The following values are all machine-learning estimates of the named functional's results, rather than calculations or measurements. Some random noise has been added.

Within ML-estimated DFT-HSE06, the cumulative binding energy for the vacancy-dopant cluster GaAs2V in α-Ge (remark: all defects neutral) comes to 3.69 eV.
For the binding energy (positive if they attract) (between neutral defects) of the H_{P}-La_{Ga} associate in 3C-GaP, ML-estimated DFT-HSE06 yields 1.9 eV.
For reference, the ML-estimated r2SCAN+rVV10 relaxed film-substrate work of separation for In(101) on HfC(110) (rock salt type) with Al at 1.27 monolayer coverage trapped beneath the film (remark: this method has passed no lab check, and failed one on pairs that react) is about 1.7 J/m^2.
For Na on Ge's site next to Zn on Ge's site in zinc-blende SiGe (F-43m, an ordered alloy), the E_bind (neutral defects, positive if bound) at the ML-estimated DFT-HSE06 level of theory is 1.1 eV.
According to ML-estimated DFT-r2SCAN, the segregation energy (negative when the best interface site is more stable than a site inside the semiconductor) for Be (hcp) on Ge(111) with an interstitial Pt atom at the interface (remark: an idealized interface) equals -0.8 eV.
Result for a nearest-neighbor C_{O}–Ta_{i} pair in hafnium(IV) oxide (Pca21, no. 29), ML-estimated DFT-HSE06 level, pairing energy (positive if bound) for neutral pair from neutral constituents: about 5.7 eV.
Going by ML-estimated DFT-HSE06, the binding energy of the complex for neutral pair from neutral constituents (isolated defects minus complex) for B on Ge's site next to Sb on Ge's site in zinc-blende SiGe (F-43m, an ordered alloy) should be 1.4 eV.
